Estimated by a model fitted to DFT

Se substituting for N beside Sc replacing a Ga atom in hexagonal GaN was studied in surrogate HSE06, where its binding energy (Fermi level at mid-gap) equals -0.03 eV.
Within ML-estimated HSE06, the S_N-Ta_Si pair in beta-Si3N4 is found to have a binding energy (attraction positive) for S_N(+1) + Ta_Si(-1) → S_N–Ta_Si(0) of 1.74 eV.
The As_In-Zn_In pair in zinc-blende InP was studied in ML-estimated HSE06 (remark: shallow levels aren't counted), where its transition level above valence band (0/-1) equals 1.18 eV.
Within estimated HSE06, Ga substituting for S paired with a N interstitial in 2H-WS2 (remark: shallow levels aren't counted) is found to have a transition level above valence band (0/-1) of 1 eV.